According to ML-HSE, Zn_Cu in AlMg2CuSe4 in I-42m (remark: further charges may be stable) has a charge-state transition level (+1/0) referenced to the VBM of 2.65 eV.

According to ML-r2SCAN+rVV10, non-crystalline AlScZrOx (Al:Sc:Zr = 72:22:6) (remark: a learned potential made the glass) has a density of 3.47 g/cm3.